These notes report only estimates from a machine-learned model of what the named methods would give, not calculations or measurements. Some random noise has been added.

With the surrogate HSE06 functional, the complex binding energy for neutral defects (energy released on pairing) for a Cl interstitial adjacent to Se on the O site (Cl$_{i}$–Se$_{O}$) in hafnon (HfSiO$_{4}$) works out to 1.5 eV.
If you need the relaxed work of separation (impurity left on the energetically preferred surface) for the Ta(110)/N-terminated Ta2N(-12-11) (ε-Fe2N structure) interface after the addition of O at a dose of 8.8e14 cm^-2 (remark: not checked against measurements), surrogate r2SCAN gives 2.0 J m⁻².
The surrogate HSE06 result for the binding energy Eb for neutral pair from neutral constituents (energy cost of separating the pair) of S on Si's site next to interstitial W in diamond cubic Si (Fd-3m) is 1.1 eV.
[surrogate r2SCAN] The best-site segregation energy for the Cd (hcp)/Si(110) heterointerface hosting one S atom in an interstitial position (remark: an idealized interface) is -2.7 eV.
The entry for Be occupying one Si site at the interface of Si(111) with an overlayer of RhSn (remark: an idealized interface) records the surrogate r2SCAN solute segregation energy (energy with the dopant at its preferred interface site less that with it in the semiconductor) as -1.8 eV.
The surrogate HSE06 functional places the binding energy (drop in energy from two distant neutral defects to one neutral pair) for a defect pair in MoS2 monolayer with the Pd_Mo substitutional defect next to a single W adatom at about 5.01 eV.
The surrogate r2SCAN functional places the work of separation for the TiAl(101)/TaB(111) (CrB structure) interface after the addition of 12.3 N atoms per square nanometre (remark: not checked against measurements) at 2.28 J m⁻².
Property: interfacial dopant segregation energy; system: a single Zr interstitial at an interface site in the Rh/Ge(110) stack (remark: an idealized interface); surrogate r2SCAN value: -3.3 eV.
In surrogate HSE06, the binding energy of the complex for neutral pair from neutral constituents (isolated defects minus complex) associated with the H_C–C_i center in 4H-carborundum is 5.3 eV.
[surrogate HSE06] The pair binding energy (neutral defects, isolated defects minus complex) for a Ga–Nb defect pair (Ga_Ge–Nb_Ge) in zinc blende Si0.5Ge0.5 (F-43m, #216, ordered alloy structure) is 1.22 eV.
For the relaxed adhesion energy (work per area to split the interface, minimized over which surface keeps the impurity) for a layer of Pt(001) on a substrate of Si2N2O(110) (sinoite structure) with an amount of F equivalent to 0.62 ML sandwiched between them (remark: not checked against measurements), the surrogate r2SCAN value is 0.32 J m⁻².
The work of adhesion (energy per area to part the interface into relaxed surfaces, leaving the impurity where the energy is lower) for the Sr(111)-on-W-terminated WC(0001) (tungsten carbide structure) interface carrying 8.5 atoms of Ti per square nanometre (remark: not checked against measurements), according to surrogate r2SCAN, is 1.3 J m⁻².
